wurtz-stannite Ag2CdSnS4, (0 1 0) surface
functional: ML-r2SCAN+rVV10
surface energy γ: 0.31 J/m²

KTlIn2Se4 (space group I422, No. 97), (1 1 2) surface
functional: ML-r2SCAN
surface energy γ: 0.29 J/m²

NaCrSi2S6 (space group P21/c, No. 14), (1 0 -1) surface
functional: ML-r2SCAN
surface energy γ: 0.29 J/m²

Ba2Ag2In3 (space group C2/m, No. 12), (1 1 0) surface
functional: ML-r2SCAN
surface energy γ: 0.56 J/m²

Rb8Cd16Ga7AsS32 (space group Cm, No. 8), (1 2 0) surface
functional: ML-r2SCAN
surface energy γ: 0.34 J/m²

Ga2CoCuI2O12 (space group P-31c, No. 163), (0001) surface
functional: ML-r2SCAN
surface energy γ: 0.66 J/m²

Hf4Mg2In5 (space group P2/m, No. 10), (1 1 -1) surface
functional: ML-r2SCAN
surface energy γ: 1.17 J/m²

Ba2SrPd (space group P4/nmm, No. 129), (0 0 1) surface
functional: ML-r2SCAN+rVV10
surface energy γ: 0.28 J/m²

Ba3ScCu7SnS10 (space group Cm), (111) surface
functional: ML-r2SCAN
surface energy γ: 0.46 J/m²

Cs2CeY2S6 (space group C2/m, No. 12), (1 0 0) surface
functional: ML-r2SCAN
surface energy γ: 0.32 J/m²

YRhSi3 (space group I4mm, No. 107), (0 0 1) surface
functional: ML-PBEsol
surface energy γ: 1.58 J/m²

CuNb2O6 (space group Pbcn), (100) surface
functional: ML-r2SCAN
surface energy γ: 0.98 J/m²

Ti5In2Sb (space group I4/mmm, No. 139), (3 0 1) surface
functional: ML-r2SCAN+rVV10
surface energy γ: 1.70 J/m²

Be6PN3 (space group Ia-3), (111) surface
functional: ML-PBEsol
surface energy γ: 1.01 J/m²

Rh2C (space group Fd-3m, No. 227), (2 1 1) surface
functional: ML-r2SCAN
surface energy γ: 2.02 J/m²

U13O33 (space group C2, No. 5), (1 0 -1) surface
functional: ML-r2SCAN
surface energy γ: 0.88 J/m²